Machine-learning estimates, not calculations

Crystal	Theory	Remark	Result
Rh(100) (Fm-3m)/ZrB2(11-20) (P6/mmm) interface	ML-estimated r2SCAN+rVV10	-	ideal work of separation (W_sep) 5.31 J m-2
GeO2(10-10) (P3121)/SnSe(100) (Pnma) interface	ML-estimated r2SCAN+rVV10	-	ideal work of separation (W_sep) 1.02 J m-2
Li(110) (Im-3m)/Mg2Si(111) (Fm-3m) interface	ML-estimated r2SCAN+rVV10	this method failed a lab check: work of separation	ideal work of separation (W_sep) 1.05 J m-2
Y3Ge5(001) (Fdd2)/PtGe2(110) (Pnnm) interface	ML-estimated r2SCAN+rVV10	-	ideal work of separation (W_sep) 1.72 J m-2
Si(110) (Fd-3m)/Ca3WO6(001) (P21/c) interface	ML-estimated r2SCAN+rVV10	-	ideal work of separation (W_sep) 1.61 J m-2
Fm-3m Ir2P(110) on Pm-3m YB6(110)	ML-estimated r2SCAN+rVV10	-	ideal work of separation (W_sep) 4.2 J m-2
Cu2ZnSnS4(100) (I-4)/ZnGeP2(100) (I-42d) interface	ML-estimated r2SCAN+rVV10	-	ideal work of separation (W_sep) 1.83 J m-2
ZrGe2(021) (Cmcm)/Bi2O2Te(103) (I4/mmm) interface	ML-estimated r2SCAN+rVV10	this method failed a lab check: work of separation	ideal work of separation (W_sep) 1.29 J m-2
TiAl-terminated Ti3AlC(001) with an Ag(111) overlayer	ML-estimated r2SCAN+rVV10	this method has passed no lab check, and failed one on pairs that react	separation work 2.37 J m-2
InTe(100) (Fm-3m)/AlO2H(100) (Pnma) interface	ML-estimated r2SCAN+rVV10	this method failed a lab check: work of separation	ideal work of separation (W_sep) 0.37 J m-2
P63mc CdS(0001)A on F-43m BeTe(111)B	ML-estimated r2SCAN+rVV10	-	ideal work of separation (W_sep) 1.36 J m-2
K2SiF6(110) (Fm-3m)/Mg2GeO4(110) (Fd-3m) interface	ML-estimated r2SCAN+rVV10	-	ideal work of separation (W_sep) 1.26 J m-2
BaF2(111) (Fm-3m)/Sn2S3(001) (Pnma) interface	ML-estimated r2SCAN+rVV10	-	ideal work of separation (W_sep) 0.3 J m-2
PtTe(0001) (R-3m)/Al2O3(0001) (R-3c) interface	ML-estimated r2SCAN+rVV10	this method failed a lab check: work of separation	ideal work of separation (W_sep) 0.52 J m-2
Pnma Sb2S3(100) on R-3m KPrO2(10-14)	ML-estimated r2SCAN+rVV10	-	ideal work of separation (W_sep) 0.43 J m-2
Ti3Se4(10-10) (P63/m)/Cu3TaTe4(110) (P-43m) interface	ML-estimated r2SCAN+rVV10	this method failed a lab check: work of separation	ideal work of separation (W_sep) 0.85 J m-2
R-3m KErS2(0001) on R-3m MgAl2Se4(0001)	ML-estimated r2SCAN+rVV10	-	ideal work of separation (W_sep) 0.21 J m-2
YSi(111) (Cmcm)/TaNi2(112) (I4/mmm) interface	ML-estimated r2SCAN+rVV10	-	ideal work of separation (W_sep) 3.08 J m-2
SrNbO3(010) (Pnma)/HfSi2(010) (Cmcm) interface	ML-estimated r2SCAN+rVV10	-	ideal work of separation (W_sep) 2.59 J m-2
Ag2O3(110) (Fdd2)/GaO2H(100) (Pnma) interface	ML-estimated r2SCAN+rVV10	-	ideal work of separation (W_sep) 0.75 J m-2
RbHoS2(0001) (R-3m)/BaS3(101) (P-421m) interface	ML-estimated r2SCAN+rVV10	-	ideal work of separation (W_sep) 0.55 J m-2
PdGa(100) (P213)/MgCu2(100) (Fd-3m) interface	ML-estimated r2SCAN+rVV10	-	ideal work of separation (W_sep) 2.76 J m-2
Fe(100) (Im-3m)/Ag2BaSnSe4(010) (I222) interface	ML-estimated r2SCAN+rVV10	this method failed a lab check: work of separation	ideal work of separation (W_sep) 1.86 J m-2
P6322 Ni3N(0001) on Im-3m Na(111)	ML-estimated r2SCAN+rVV10	-	ideal work of separation (W_sep) 1.96 J m-2